# Estimates from a network trained on simulations

| crystal | symmetry | functional | effective mass of electrons [m0] |
|---|---|---|---|
| K$_5$NaAgP$_9$ | #115 | ML-r2SCAN | 1.0 |